| Formula | Method | Remark | ΔE_form [eV/atom] |
|---|---|---|---|
| a-Ge16Ga36Te24Se24 | ML-r2SCAN+rVV10 | a learned potential made the glass | -0.31 |
| amorphous 56.1In2O3·19.3Ga2O3·24.6ZnO | ML-r2SCAN+rVV10 | a learned potential made the glass | -1.80 |